Within an ML model of the study of a defect (r2SCAN+rVV10, against HSE06's band edges), tellurium-site iodine in monoclinic AgMg₂GaTe₄ (Cm, No. 8) (remark: further charges may be stable) is found to have a defect formation energy at mid-gap under the most favorable growth conditions of 0.7 eV. Phosphorus-site oxygen in orthorhombic MgP₂ (Pna2₁, No. 33) was studied in an ML model of the study of a defect (r2SCAN, against HSE06's band edges) (remark: further charges may be stable), where its defect formation energy at mid-gap under the most favorable growth conditions equals 2.9 eV. An interstitial hydrogen atom in monoclinic TeSeO₄ (Cc, No. 9) (growth conditions giving the lowest defect formation energy) was studied in ML-r2SCAN with HSE06 band edges (remark: further charges may be stable), where its defect formation energy E^f for a mid-gap Fermi level equals 0.8 eV. Gallium-site silicon in chalcopyrite Ga₀.₅Al₀.₅N (growth conditions giving the lowest defect formation energy) was studied in ML-r2SCAN with HSE06 band edges (remark: further charges may be stable), where its defect formation energy E^f for a mid-gap Fermi level equals -0.5 eV. Within ML-r2SCAN with HSE06 band edges, phosphorus-site silicon in triclinic YP₈ (P1̄, No. 2) (growth conditions giving the lowest defect formation energy) (remark: further charges may be stable) is found to have a defect formation energy E^f for a mid-gap Fermi level of 1.0 eV. An interstitial hydrogen atom in monoclinic ordered BeSnAs₀.₅P₁.₅ (C2, No. 5) was studied in an ML model of the study of a defect (r2SCAN, against HSE06's band edges) (remark: further charges may be stable), where its defect formation energy at mid-gap under the most favorable growth conditions equals 1.8 eV. Within an ML model of the study of a defect (r2SCAN, against HSE06's band edges), germanium-site aluminum in hexagonal ordered Si₀.₇₅Ge₀.₂₅C (P6₃mc, No. 186) (remark: further charges may be stable) is found to have a defect formation energy at mid-gap under the most favorable growth conditions of 0.3 eV. Within ML-r2SCAN+rVV10 with HSE06 band edges, an interstitial hydrogen atom in rhombohedral LaMg₃Bi₃ (R3̄, No. 148) (growth conditions giving the lowest defect formation energy) (remark: further charges may be stable) is found to have a defect formation energy E^f for a mid-gap Fermi level of 1.0 eV. Oxygen-site nitrogen in monoclinic LuBiO₃ (C2/c, No. 15) (growth conditions giving the lowest defect formation energy) was studied in ML-r2SCAN with HSE06 band edges (remark: further charges may be stable), where its defect formation energy E^f for a mid-gap Fermi level equals 3.4 eV. Hf on Ga's site in Ga3AlN4 (Pm) was studied in an ML model of the study of a defect (r2SCAN, against HSE06's band edges) (remark: further charges may be stable), where its defect formation energy at mid-gap under the most favorable growth conditions equals 0.7 eV. Within ML-r2SCAN with HSE06 band edges, silicon-site boron in hexagonal SiC (P6₃mc, No. 186) (growth conditions giving the lowest defect formation energy) (remark: further charges may be stable) is found to have a defect formation energy E^f for a mid-gap Fermi level of 1.5 eV. Barium on the yttrium site in monoclinic Ba₂YSbTe₃O₃ (C2/m, No. 12) (growth conditions giving the lowest defect formation energy) was studied in ML-r2SCAN with HSE06 band edges (remark: further charges may be stable), where its defect formation energy E^f for a mid-gap Fermi level equals 1.1 eV.